Estimates for ideal, clean interfaces

Formula & Method & Remark & Work of separation W$_{sep}$ [J m-2] \\
\hline
TaIrTe$_4$(001)/Sr(0001) interface & ML-r2SCAN+rVV10 & - & 1.22 \\
NbB$_2$(11$\bar{2}$0)/SrCaSn(100) interface & ML-r2SCAN+rVV10 & this method failed a lab check: work of separation & 1.83 \\
ScAl$_3$(110)/Ga$_2$AsP(100) [zincblende (110)] interface & ML-r2SCAN+rVV10 & this method failed a lab check: work of separation & 2.01 \\
P6/mmm YCo5(10-10) on P4/nmm NdOCl(001) & ML-r2SCAN+rVV10 & this method failed a lab check: work of separation & 0.77 \\
ThCu$_2$P$_2$(0001)/Ag$_2$BaSnS$_4$(010) interface & ML-r2SCAN+rVV10 & - & 0.6 \\
AgTaF$_6$(001)/YVO$_4$(110) interface & ML-r2SCAN+rVV10 & - & 0.49 \\
R-3m MoB2(10-14) on P4/mmm TiAl(110) & ML-r2SCAN+rVV10 & - & 3.45 \\
CdTe(111)B/CaMg$_2$Bi$_2$(0001) interface & ML-r2SCAN+rVV10 & - & 0.92 \\
Pbam Y4C5(110) on R-3m YOF(0001) & ML-r2SCAN+rVV10 & this method failed a lab check: work of separation & 1.17 \\
TiTc(110)/V(100) interface & ML-r2SCAN+rVV10 & - & 4.57 \\
TaNi$_2$(001)/TaTe$_4$(110) interface & ML-r2SCAN+rVV10 & - & 2.06 \\
Ta$_2$C(0001)/AlSb(110) interface & ML-r2SCAN+rVV10 & this method failed a lab check: work of separation & 2.59 \\